Formula; Symmetry; Case; Method; Remark; Result
AlBN₂; I4̄2d, tetragonal; substitutional In impurity at the B site (In_B), in the growth regime where the defect forms most readily; ML-r²SCAN with HSE06 band edges; further charges may be stable; energy of defect formation with the Fermi level at the gap centre 4.48 eV
CdSiAsP; Cc, monoclinic; substitutional O impurity at the As site (O_As), in the growth regime where the defect forms most readily; ML-r²SCAN with HSE06 band edges; further charges may be stable; energy of defect formation with the Fermi level at the gap centre 2.27 eV
LaTeI; Pmmn, orthorhombic; interstitial Ta (Taᵢ); an ML model of the study of a defect (r²SCAN+rVV10, against HSE06's band edges); further charges may be stable; ΔE_f of the defect at midgap under optimal growth conditions for its formation 2.23 eV
strontium hydride; Pnma, orthorhombic; substitutional Rh impurity at the Sr site (Rh_Sr), in the growth regime where the defect forms most readily; ML-r²SCAN with HSE06 band edges; further charges may be stable; energy of defect formation with the Fermi level at the gap centre 3.57 eV
Na2ZnSnSe4; I-42m; interstitial Se, in the growth that favours it most; ML-r²SCAN with HSE06 band edges; further charges may be stable; energy of defect formation with the Fermi level at the gap centre 1.03 eV
lanthanum gallate; R3̄c, rhombohedral; substitutional Be impurity at the Ga site (Be_Ga), in the growth regime where the defect forms most readily; ML-r²SCAN with HSE06 band edges; further charges may be stable; energy of defect formation with the Fermi level at the gap centre 0.48 eV
zinc metagermanate; R3c, rhombohedral; substitutional Al impurity at the Ge site (Al_Ge), in the growth regime where the defect forms most readily; ML-r²SCAN with HSE06 band edges; further charges may be stable; energy of defect formation with the Fermi level at the gap centre 0.73 eV
Cu₃In₂GaSe₆; C2, monoclinic; substitutional Zn impurity at the Cu site (Zn_Cu); an ML model of the study of a defect (r²SCAN, against HSE06's band edges); further charges may be stable; ΔE_f of the defect at midgap under optimal growth conditions for its formation 0.08 eV
Al₁₆Si₈Se₇S; I4̄, tetragonal; interstitial Al (Alᵢ), in the growth regime where the defect forms most readily; ML-r²SCAN+rVV10 with HSE06 band edges; further charges may be stable; energy of defect formation with the Fermi level at the gap centre 1.67 eV
CeTiO₄; P1̄, triclinic; Ce vacancy (V_Ce), in the growth regime where the defect forms most readily; ML-r²SCAN with HSE06 band edges; further charges may be stable; energy of defect formation with the Fermi level at the gap centre 4.89 eV
Y5ScN6; C2/m; Li on Sc's site, in the growth that favours it most; ML-r²SCAN with HSE06 band edges; further charges may be stable; energy of defect formation with the Fermi level at the gap centre 1.91 eV
MgAgP; F4̄3m, cubic; interstitial Li (Liᵢ); an ML model of the study of a defect (r²SCAN+rVV10, against HSE06's band edges); further charges may be stable; ΔE_f of the defect at midgap under optimal growth conditions for its formation 1.18 eV